At the ML-r2SCAN+rVV10 level, the GeN (0001) surface (space group P63/mmc) shows an ionization potential (IP) of 5.85 eV.